Estimated by a model fitted to DFT

{"compound": "sphalerite zinc monoselenide", "system": "Li–Ga defect pair (Li_Zn–Ga_Se)", "method": "ML-estimated HSE06", "E_b (energy cost of separating the pair) for neutral pair from neutral constituents [eV]": 1.33}
{"compound": "wurtzite ZnO", "space_group": "P63mc", "system": "interstitial Li next to interstitial Mn", "method": "ML-estimated HSE06", "remark": "shallow levels aren't counted", "transition level ε(4+/3+) measured from the VBM [eV]": 0.23}
{"compound": "zinc-blende gallium monoarsenide", "system": "vacancy-assisted diffusion of substitutional Nb on Ga sites, 1- charge state", "method": "surrogate HSE06", "migration barrier [eV]": 2.09}
{"compound": "Cu2O", "space_group": "Pn-3m", "system": "K migration by the interstitial mechanism, cuprite, charge +1", "method": "surrogate r2SCAN", "migration barrier [eV]": 0.23}
{"compound": "monoclinic ZrO2", "space_group": "P21/c", "system": "Mn on Zr's site next to interstitial F", "method": "surrogate HSE06", "E_b (energy cost of separating the pair) for Fermi level at the host's own trapped hole's level [eV]": -0.05}
{"compound": "alpha-quartz silicon(IV) oxide", "space_group": "No. 154", "system": "Sb–B defect pair (Sb_Si–B_Si)", "method": "estimated HSE06", "E_b (energy cost of separating the pair) for B_Si^{×} + Sb_Si^{•} ⇌ (B_Si–Sb_Si)^{•} [eV]": 0.4}
{"compound": "h-boron nitride", "system": "Ge–Ge defect pair (Ge_B–Ge_B)", "method": "ML-estimated HSE06", "E_b (energy cost of separating the pair) for Ge_B^{•} + Ge_B^{•} ⇌ (Ge_B–Ge_B)^{••} [eV]": -0.91}
{"compound": "rutile SnO2", "space_group": "P42/mnm", "system": "Ca on Sn's site next to Y on Sn's site", "method": "estimated HSE06", "E_b (energy cost of separating the pair) for neutral pair from neutral constituents [eV]": 1.28}